# Predictions of a model fitted to DFT for materials that may not exist

| crystal | space group | case | theory | remark | result |
|---|---|---|---|---|---|
| melt-quenched amorphous ZrO2-La2O3-HfO2 (molar ratio 76.6:14.3:9.1) | - | - | ML-r2SCAN | a learned potential made the glass | ε(0) 24.1 |
| FrMnP | P4/nmm | - | ML-HSE06 | - | high-frequency relative permittivity 7.34 |
| YTmO3 | P63cm | temperature: 300 | ML-r2SCAN | - | average lattice thermal conductivity κL at room temperature without isotope scattering (Boltzmann transport equation, r2SCAN) 12.0 W/(m K) |
| RuTaO4 | P21212 | - | ML-r²SCAN+U | without LO-TO splitting | highest optical phonon frequency at Γ 826 cm-1 |
| Ta2W3 (115) surface | P4/mmm | - | an ML model of the study of adsorption in HSE06 (starting from r²SCAN's structures) | - | F adsorption energy (HSE06) -1.83 eV |
| Ag3Sn/AlP (001) | - | - | ML-r2SCAN | - | γ_int 0.89 J/m2 |
| amorphous Sb42Ge17Te33Se8 | - | - | ML-r2SCAN | a learned potential made the glass | ε(0) 40.1 |
| rhombohedral BiFeO3 (11-20)/trigonal AgScSe2 (10-14) stack | - | - | ML-r²SCAN+rVV10 with HSE06 band edges | - | VBO (film − the substrate) -2.12 eV |
| Ti3Zn (110) surface | Cmcm | - | ML-r2SCAN | - | vacuum work function 3.88 eV |
| tetragonal BaSrTi2O6 (100) [perovskite (110)] grown on trigonal AlAsO4 (01-12) | - | - | ML-r²SCAN+rVV10 | this method failed a lab check | work per unit area to separate the interface into two free surfaces 1.75 J/m2 |
| Zn4Bi6O19 | I23 | - | ML-r2SCAN | - | high-frequency relative permittivity 5.76 |
| CdC2O5 | Pbam | - | ML-DD-RSH-CAM with spin-orbit coupling | - | estimated band gap 8.31 eV |